Rough figures, taken from calculations and perturbed at random

[approximate HSE06 hybrid DFT] 4H-silicon carbide, Be–B defect pair (BeSi–BSi): transition level ε(0/−) measured from the VBM = 0.31 eV
[approximate HSE06 hybrid DFT] beta-Si3N4 (space group P63/m), Hf on Si's site: transition level ε(0/−) measured from the VBM = 4.5 eV
[approximate HSE06 hybrid DFT] sapphire (alumina), Zr–Y defect pair (ZrAl–YAl) (remark: some electrons of Y_Al–Zr_Al(-2) may be the host's own): transition level ε(−/2−) measured from the VBM = 7.57 eV
[approximate HSE06 hybrid DFT] monoclinic zirconia (space group P2₁/c), vacancy–F defect pair (VO–FO) (remark: at or just beyond a band edge in HSE06): transition level ε(−/2−) measured from the VBM = 5.05 eV
[approximate HSE06 hybrid DFT] monoclinic ordered Hf₀.₅Zr₀.₅O₂ (space group Pc), Ta–Al defect pair (TaHf–AlHf), ordered alloy phase (remark: the host may rearrange around Al_Hf–Ta_Hf(+2)): transition level ε(2+/+) measured from the VBM = 0.69 eV
[approximate HSE06 hybrid DFT] C-type scandium oxide, N–Mg defect pair (NO–MgSc): transition level ε(−/2−) measured from the VBM = 3.21 eV
[approximate HSE06 hybrid DFT] ferroelectric orthorhombic hafnium oxide, La–Al defect pair (LaHf–AlHf) (remark: the host may rearrange around Al_Hf–La_Hf(0)): transition level ε(0/2−) measured from the VBM = 1.33 eV
[approximate HSE06 hybrid DFT] w-aluminum nitride, S–Li defect pair (SN–LiAl): transition level ε(2+/+) measured from the VBM = 0.41 eV
[approximate HSE06 hybrid DFT] low quartz (silica), Zr–P defect pair (ZrSi–PSi) (remark: the host may rearrange around P_Si–Zr_Si(-1)): transition level ε(+/−) measured from the VBM = 5.39 eV
[approximate HSE06 hybrid DFT] wurtzite ZnO (space group P63mc), Ag on Zn's site: transition level ε(0/−) measured from the VBM = 0.99 eV
[approximate HSE06 hybrid DFT] bixbyite indium oxide (space group Ia3̄), S replacing O (SO) (remark: the host may rearrange around S_O(+4); S_O(+4) may not be converged): transition level ε(4+/2+) measured from the VBM = 0.51 eV
[approximate HSE06 hybrid DFT] β-gallium oxide (space group C2/m), Fe–Be defect pair (FeGa–BeGa): transition level ε(+/0) measured from the VBM = 0.6 eV